tetragonal Tl₄BaSe₇ (space group P4/mbm, No. 127)
functional: ML-r2SCAN+rVV10
conduction-band effective mass: 0.31 m_0

orthorhombic ZrTeO₄ (space group Pnc2, No. 30)
functional: ML-DFT (r2SCAN)
conduction-band effective mass: 1.21 m_0

orthorhombic Ta₃NbTe₄H₄Se₄ (space group C222₁, No. 20)
functional: ML-r2SCAN+rVV10
conduction-band effective mass: 0.84 m_0

monoclinic Sr₄Al₂Ge₄SO₁₃ (space group C2, No. 5)
functional: ML-r2SCAN, without spin-orbit coupling, over all directions
conduction-band effective mass: 0.67 m_0

orthorhombic NaTbCl₄ (space group Pbcn, No. 60)
functional: ML-r2SCAN+rVV10
conduction-band effective mass: 3.8 m_0

cubic Nd₂Hf₂O₇ (space group Fd-3m, No. 227)
functional: ML-DFT (r2SCAN)
conduction-band effective mass: 0.84 m_0

tetragonal Ca₅Bi₂O₂ (space group P4/mmm, No. 123)
functional: ML-HSE06+SOC
conduction-band effective mass: 0.258 m_0

Ca2AcAsO6 (space group Pc)
functional: ML-DFT (r2SCAN)
conduction-band effective mass: 0.58 m_0